Estimated by a model fitted to DFT

[ML-predicted HSE] 4H-SiC, migration of the Mg interstitial, q=0: migration barrier = 2.27 eV
[ML-predicted r²SCAN] fluorite-type CaF2, migration of the As interstitial, q=-1: migration barrier = 0.71 eV
[ML-estimated r²SCAN] monoclinic ZrO2, diffusion of Zr-site Mo via Zr vacancies, q=-2: migration barrier = 3.34 eV